# Estimates from a network trained on simulations for real and hypothetical materials

* Al$_{2}$Ca$_{3}$N$_{4}$ in P2$_{1}$2$_{1}$2$_{1}$, No. 19, (0 1 1) surface plane: ML-r²SCAN E$_{vac}$ − E$_{VBM}$ 3.02 eV
* AlSbTeO$_{6}$ in P$\bar{3}$1c, No. 163, (10$\bar{1}$3) surface plane: ML-r²SCAN E$_{vac}$ − E$_{VBM}$ 6.35 eV
* TlBiCl4 in Ama2, (100) surface: ML-r²SCAN E$_{vac}$ − E$_{VBM}$ 7.16 eV
* Sr$_{2}$TeF$_{2}$ in P$\bar{3}$m1, No. 164, (10$\bar{1}$3) surface plane: ML-r²SCAN E$_{vac}$ − E$_{VBM}$ 4.02 eV
* AlAgSiS$_{4}$ in I$\bar{4}$, No. 82, (1 0 2) surface plane: ML-r²SCAN+rVV10 E$_{vac}$ − E$_{VBM}$ 6.21 eV
* cesium hexafluoroplatinate(IV) in Fm$\bar{3}$m, No. 225, (1 1 1) surface plane: ML-r²SCAN E$_{vac}$ − E$_{VBM}$ 6.55 eV
* PaBiSe$_{4}$ in Pmc2$_{1}$, No. 26, (1 2 0) surface plane: ML-r²SCAN+rVV10 E$_{vac}$ − E$_{VBM}$ 5.54 eV
* Ag$_{2}$Re$_{3}$CaF$_{18}$ in P$\bar{1}$, No. 2, (1 1 0) surface plane: ML-r²SCAN E$_{vac}$ − E$_{VBM}$ 6.40 eV